# Predictions of a model fitted to DFT for materials that may not exist

We ran ML-r2SCAN+rVV10 with HSE06 band edges on monolayer Bi2Te3 contacted by Co (10-10) (remark: this method failed a lab check) and found that its n-type SBH is -0.70 eV.

When Ba3Sn2S7 (space group P2_1/c) is calculated with ML-r2SCAN and r2SCAN+rVV10, the static k value is 12.4.

We ran ML-r2SCAN on glassy Ta0.94Hf0.06O0.988N0.988 (remark: a learned potential made the glass) and found that its zero-frequency dielectric constant is 25.9.

We ran ML-r2SCAN on ZrN on GaP(001) and found that its interface energy per unit area is 1.43 J/m^2.